Estimated by a model fitted to DFT

## Rh (001) on a HfSi (111) (FeB type) substrate
surrogate r²SCAN+rVV10 results
remark: this method has passed no lab check, and failed one on pairs that react
interfacial cleavage energy: 5.1 J/m^2